Calculated results with some random noise added

crystal, space group, system, functional, remark, result
α-quartz SiO2, -, single N atom replacing O as a nearest neighbour of a single B atom replacing Si, approximate HSE06, B_Si–N_O(+2) has rearranged away from the named sites; the host may rearrange around B_Si–N_O(+2), ε(+2/+1) referenced to the valence band edge 0.14 eV
ZnTe, F-43m, P substituting for Te beside Al at a Zn site, approximate HSE06, -, binding energy (positive if they attract) (Al_Zn(+1) + P_Te(-1) → Al_Zn–P_Te(0)) 0.39 eV
CaF2, -, "Cl_F–V_F pair, q = +1, fluorite-type", approximate r2SCAN, -, migration barrier (in all three dimensions) 0.18 eV
InGaZnO4, P2/m, "nearest-neighbor pair of the gallium vacancy and nitrogen replacing an oxygen atom, an ordered alloy", approximate HSE06, the host may rearrange around N_O–v_Ga(+4); N_O–v_Ga(+4) may not be converged; the host may rearrange around N_O–v_Ga(+2), ε(+4/+2) above the valence band maximum 1.25 eV
"Hf0.5Zr0.5O2 in hafnia's polar orthorhombic form, with Hf and Zr in alternate (001) planes", -, Al on Zr's site next to interstitial H, approximate HSE06, -, thermodynamic 0/-2 level above the valence band 4.41 eV
monoclinic HfO2, P21/c, Al_Hf-Ba_Hf complex, approximate HSE06, the host may rearrange around Al_Hf–Ba_Hf(0); the host may rearrange around Al_Hf–Ba_Hf(-1), transition level for 0/-1 relative to the VBM 0.73 eV
β-Si3N4, -, C on Si's site next to Mg on Si's site, approximate HSE06, the host may rearrange around C_Si–Mg_Si(+1), complex binding energy for total charge +1 3.22 eV
hexagonal La2O3, -, Hf on La's site next to Sr on La's site, approximate HSE06, -, E(-1/-2) − E_VBM 4.7 eV
monoclinic ZrO2, P21/c, complex of Ta on the Zr site and an Y atom occupying a Zr site, approximate HSE06, -, E(0/-1) − E_VBM 5.06 eV
zinc-blende SiGe, -, "C_Si substitutional defect with a vacancy on the Si sublattice as its nearest neighbour, an ordered alloy", approximate HSE06, C_Si–v_Si(-2) can rearrange into a lower defect; C_Si–v_Si can rearrange into a lower defect, -1/-2 level relative to the VBM -0.12 eV
wurtzite GaN, -, C_N-F_i complex, approximate HSE06, C_N–F_i can rearrange into a lower defect; F_i can rearrange into a lower defect, equilibrium binding energy at mid-gap 0.15 eV
wurtzite AlN, -, substitutional Li on the Al sublattice beside Ge substituting for Al, approximate HSE06, -, transition level above valence band (+1/0) 0.74 eV
C, Fd-3m, interstitial C next to interstitial C, approximate HSE06, -, pair binding energy at total charge -1 6.77 eV
4H-SiC, -, complex of one C atom in an interstitial position and C occupying one Si site at nearest-neighbour separation, approximate HSE06, -, energy gain upon C_Si(0) + C_i(+1) → C_Si–C_i(+1) 3.84 eV
bulk 2H-MoS2, -, "interstitial Zr [+2], unpaired electrons: 2", approximate r2SCAN, "r2SCAN's barrier changed by -0.22 eV from the smaller supercell to the larger, so it may not be converged in the cell's size; The lowest form's or the saddle's largest moves, in the smaller cell and then in HSE06, add up to over 0.8 Å, so HSE06's value is less sure", rate-limiting migration barrier (within the (0 0 1) plane) 1.4 eV
alpha-Al2O3, R-3c, nearest-neighbour configuration of substitutional Y on the Al site and the Ge_Al substitutional defect, approximate HSE06, Ge_Al–Y_Al(-3) may not be converged; some electrons of Ge_Al–Y_Al(-3) may be the host's own, -1/-3 thermodynamic level below the CBM 0.53 eV